Estimates from a network trained on simulations for known or invented materials

ML-r2SCAN predicts that Al$_{2}$Rh$_{2}$IrFeTi$_{2}$ (space group #115) has a resistivity times mean free path along best axis of 28.2 ×10⁻¹⁶ Ω m².

ML-r2SCAN predicts that Ni$_{4}$Ti$_{5}$ (space group #12) has a resistivity times mean free path along best axis of 14.6 ×10⁻¹⁶ Ω m².

ML-r2SCAN+rVV10 predicts that Np$_{6}$Ba$_{4}$Ge$_{2}$SO$_{4}$ (space group #15) has a resistivity times mean free path along best axis of 68.2 ×10⁻¹⁶ Ω m².

ML-r2SCAN gives CaNi2Rh (space group I4/m) a resistivity times mean free path along best axis of 13.7 ×10⁻¹⁶ Ω m².